Neural-network predictions (not first-principles results).

ML-DFT-r2SCAN run on Sc3Cu4Ge2 (P-62m) finished: intensity reflection coefficient at 633 nm = 49.4 %
ML-r2SCAN+rVV10 and r2SCAN run on BaAlAgTe3 (Cmcm) finished: hole-polaron mass m_pol = 0.60 m₀
ML-r2SCAN and HSE06 run on Y3BeCrTe7 (P6_3) finished: largest thin-film piezoelectric coefficient e31,f = 0.359 C m⁻²
ML-r2SCAN+U run on MoO(SO4) (P21/m) finished: Poisson's coefficient ν = 0.229